Rough figures, taken from calculations and perturbed at random.

Based on approximate r2SCAN+rVV10 with HSE06 band edges, the CBO (film − the substrate) for the tetragonal ZrO$_2$ (001)/Sr$_2$TiO$_4$ (001) heterojunction is estimated at 0.5 eV.
The approximate r2SCAN+rVV10 with HSE06 band edges data give the CBO (film − the substrate) for the LuVO$_4$ (110)/PtO$_2$ (110) heterojunction as about 1.4 eV.
The CBO (film − the substrate) that approximate r2SCAN+rVV10 with HSE06 band edges assigns to the Sr$_4$As$_2$O (001)/ZnSe (110) heterojunction is 1.21 eV.
As for the GaS (0001)/FeP$_2$ (010) heterojunction, the CBO (film − the substrate) with approximate r2SCAN+rVV10 with HSE06 band edges comes out at 0.81 eV.
The predicted CBO (film − the substrate) for F-43m GaP(110) on F-43m AlSb(110), using approximate r2SCAN+rVV10 with HSE06 band edges, is -0.09 eV.
Density functional theory with approximate r2SCAN+rVV10 with HSE06 band edges puts the CBO (film − the substrate) for the WSe$_2$ (0001)/orthorhombic BaTiO$_3$ (100) heterojunction at -0.1 eV.
System: Cmce BaB2Se6(001) on P-3m1 Sm2O2S(0001) (remark: 4f levels left out); functional: approximate r2SCAN+rVV10 with HSE06 band edges; CBO (film − the substrate): about -0.63 eV.
Evaluating the CBO (film − the substrate) for the RuP$_2$ (010)/NiSi$_3$P$_4$ (102) heterojunction with approximate r2SCAN+rVV10 with HSE06 band edges gives -0.85 eV.
The approximate r2SCAN+rVV10 with HSE06 band edges CBO (film − the substrate) for the PrBr$_3$ (11-20)/InGaSb$_2$ (001) [zincblende (100)] heterojunction (remark: 4f levels left out) is about 0.76 eV.
Approximate r2SCAN+rVV10 with HSE06 band edges predicts the CBO (film − the substrate) for the SiO$_2$ (101) (I-42d)/TlInTe$_2$ (100) heterojunction to be about 3.02 eV.
Property: CBO (film − the substrate); system: the GaSb (110)/SrSiO$_3$ (100) heterojunction; approximate r2SCAN+rVV10 with HSE06 band edges value: -2.4 eV.
Evaluating the CBO (film − the substrate) for the YF$_3$ (010)/cubic ZnS (110) heterojunction with approximate r2SCAN+rVV10 with HSE06 band edges gives about 2.47 eV.
In the case of the SiC (111)B (F-43m)/InGaN$_2$ (100) [wurtzite (11-20)] heterojunction, the CBO (film − the substrate) from approximate r2SCAN+rVV10 with HSE06 band edges is 0.70 eV.
